Estimated by a model fitted to DFT

## V(110) on a Ga2O3(11−20) (corundum structure) substrate
ML-predicted r²SCAN+rVV10 results
remark: this method failed a lab check: a work of adhesion's change between two substrates
work of separation (WoS): 4.25 J m⁻²

## C2/m TaSb2(001) on P63/mmc WB2(0001)
ML-predicted r²SCAN+rVV10 results
work of interfacial separation: 4.49 J m⁻²